# Surrogate-model predictions for real and hypothetical materials (not simulated directly)

ML-HSE06 run on NiBaO2 (Cmcm, No. 63), Er at the Ni position (remark: further charges may be stable; 4f levels left out) finished: (0/−) charge transition level below the CBM = 0.53 eV
ML-r²SCAN run on Sc2Ru2Al (Immm) finished: ε″ (interband, 5 eV) = 7.57